Pb2BeO6 (P21/c) by ML-r2SCAN+U -> hole mass 5.4 m_e